Properties predicted by machine learning for possibly hypothetical materials (not first-principles results).

Calculations on Sr(001) bonded to TiSi2(010) (C49 structure) with ML-r2SCAN+rVV10 (remark: this method failed a lab check) yield a work of interfacial separation per unit area of 1.62 J m-2.
Calculations on amorphous Ge18P8Se74 with ML-r2SCAN+rVV10 (remark: a learned potential made the glass) yield a ΔE_form of -0.08 eV atom⁻¹.
With ML-r2SCAN with hybrid band edges, we obtain for the 4H-SiC–a-Si0.7P0.3O1.84N0.2 interface (remark: a learned potential made the glass; this method failed a lab check) a conduction band offset (Si0.7P0.3O1.84N0.2 relative to 4H-SiC) of 3.51 eV.
With ML-r2SCAN, we obtain for a neutral vacant sulfur site in Sc6C2SeS3 (space group C2/m, monoclinic) (S-rich limit) an E_form of 4.68 eV.
With ML-r2SCAN+rVV10, we obtain for the (1-11) surface of BiAu3(ClO2)4(ClO3)16 (space group P-1) a surface energy σ of 0.19 J m-2.
With ML-r2SCAN with HSE06 band edges, we obtain for a vacant gallium site in GaBeMgSe3 (space group Cm, monoclinic) (in the growth regime where the defect forms most readily) (remark: further charges may be stable) a formation energy ΔEf with the Fermi level at the center of the bandgap of 1.29 eV.
Calculations on the (112) surface of Sb2AlSi2 (space group P4/nmm) with ML-r2SCAN yield a work function Φ of 4.55 eV.
With ML-r2SCAN, quasi-harmonic to first order, we obtain for Co9Ge4Pa2 (space group I-42m, tetragonal) an αV/3 at 300 K (r2SCAN) of 11.3 ppm/K.
Calculations on amorphous Ca19As18Te63 with ML-r2SCAN with HSE06's shift (remark: a learned potential made the glass; this method failed a lab check) yield a predicted Tauc optical gap of 0.99 eV.
Calculations on Sc3LaO6 (space group P212121, orthorhombic) with ML-r2SCAN yield a r2SCAN-calculated ε_inf of 4.55.
Calculations on amorphous As69Te10S21 with ML-r2SCAN+D3 (remark: a learned potential made the glass) yield a predicted electronic band gap ignoring tail states of 1.37 eV.
Calculations on AuPd2Te6 (space group P3m1, trigonal) with ML-r2SCAN yield a formation energy per atom of -0.23 eV atom⁻¹.
Calculations on lithium on the mercury site in CdHgMg2S4 (space group I-42m, tetragonal) (in the growth regime where the defect forms most readily) with ML-r2SCAN with HSE06 band edges (remark: further charges may be stable) yield a formation energy ΔEf with the Fermi level at the center of the bandgap of 0.39 eV.
With ML-r2SCAN+rVV10, we obtain for Ga3Cd3Rb2KCl16 (space group P21/m, monoclinic) a predicted Eg of 3.28 eV.
Calculations on the UPb2Li3S6 (20-3) surface (space group C2/m, monoclinic) with ML-r2SCAN+rVV10 yield a surface energy σ of 0.46 J m-2.
Calculations on Zr3In7Ga5Si4Pd2 (space group C2/m, monoclinic) with ML-r2SCAN yield a shear modulus of elasticity of 36.0 GPa.